Learned estimates of DFT results for materials that may not exist:

We ran ML-r²SCAN on Si at infinite dilution in scandium (space group P6/mmm) and found that its solution energy E_sol (elemental solute reference) is -1.41 eV.
We ran ML-r²SCAN on amorphous 85.7SiO₂-14.3Y₂O₃ (mol%) (remark: a learned potential made the glass) and found that its formation energy is -3.12 eV per atom.
When amorphous SiO₂/HfO₂ with a mixed-oxide dipole layer (50% Ca, 50% W) is calculated with ML-r²SCAN (remark: a learned potential made the glass; this method failed a lab check; the HfO2 is largely crystalline), the Vt shift is -0.493 V.
When C at the P position in zinc silicon phosphide (space group I4̄2d) (in the growth that favours it most) is calculated with ML-r2SCAN with HSE06 band edges (remark: further charges may be stable), the defect formation energy at mid-gap is 1.55 eV.
We ran ML-r2SCAN+rVV10 with HSE06 band edges on R-3m Sb2Te3(0001) on I-42d AgAlTe2(101) and found that its ΔEv (film relative to the substrate) is 0.34 eV.
When Ga₃Te₂ (space group R3m) is calculated with ML-r2SCAN+rVV10, the ΔEf is -0.20 eV per atom.
When amorphous SiO₂/HfO₂ with a mixed-oxide dipole layer (75% B, 25% Al) is calculated with ML-r²SCAN (remark: a learned potential made the glass; this method failed a lab check; the HfO2 is largely crystalline), the Vt shift is -0.107 V.
We ran ML-r²SCAN on amorphous Al52Sc31La17 oxynitride with 26% N (remark: a learned potential made the glass) and found that its predicted band gap including tail states is 3.00 eV.
We ran ML-r2SCAN with HSE06 band edges on a Na monovacancy in BeNa₄P₂ (space group R3̄m) (in the growth that favours it most) (remark: further charges may be stable) and found that its defect formation energy at mid-gap is 0.89 eV.
We ran ML-r²SCAN on ordered ReGe₀.₅Si₀.₅ (space group P6̄m2) and found that its ΔEf is 0.01 eV per atom.
We ran ML-r2SCAN+rVV10 on WSi₂(001) covered by Ni(111) (remark: this method failed a lab check) and found that its work of separation W_sep is 4.48 J/m².
When the (201̄) surface plane of ordered ZnSnAs₀.₅Sb₁.₅ (space group C2) (from the bulk band edges) is calculated with ML-HSE06, the ionization energy is 4.64 eV.
We ran ML-r²SCAN on amorphous 63SiO₂-24ZnO-13ZrO₂ (mol%) (remark: a learned potential made the glass) and found that its static relative permittivity εr is 6.83.
We ran ML-r2SCAN+rVV10 on amorphous 76.9SiO₂-9.9Al₂O₃-13.2ZrO₂ (mol%) (remark: a learned potential made the glass) and found that its elastic modulus (E) is 73 GPa.
We ran ML-HSE06 on Al₂AsO₃Sc (space group R3̄m) and found that its ε_inf is 5.37.
We ran ML-r²SCAN on B₂C₃La₃Ru₂ (space group I4/mmm) and found that its direction-averaged coefficient of linear thermal expansion (CLTE) at 300 K is 7.6 10⁻⁶/K.
When amorphous 69.1ZnO-21.2Ta₂O₅-9.7ZrO₂ (mol%) is calculated with ML-r²SCAN (remark: a learned potential made the glass), the static relative permittivity εr is 17.4.
When Zn2AlSb(OH)12 (space group P-3) is calculated with ML-r2SCAN+rVV10, the predicted energy gap is 3.59 eV.
We ran ML-r²SCAN on Sr at infinite dilution in manganese (space group I4̄3m) and found that its solution energy E_sol (elemental solute reference) is 2.50 eV.
We ran ML-r2SCAN+rVV10 on SiNi4Te6Pd3Se (space group P3m1) and found that its plasma energy is 3.28 eV.
When C₁₂H₁₄As₄S₃ (space group I4/mmm) is calculated with ML-r2SCAN+rVV10, the hole eff. mass is 3.8 m_0.
When a neutral N monovacancy in NPd₃V₂ (space group Cmmm) (N-rich) is calculated with ML-r²SCAN, the energy of formation is 2.34 eV.
We ran ML-HSE06 on the (100) surface plane of AlMgO₅V (space group P2₁/c) (from the bulk band edges) and found that its ionization energy is 9.40 eV.
We ran ML-GGA-PBEsol on ordered Hf₀.₇₅Ti₀.₂₅Te (space group Pm3̄m) and found that its bulk modulus is 101 GPa.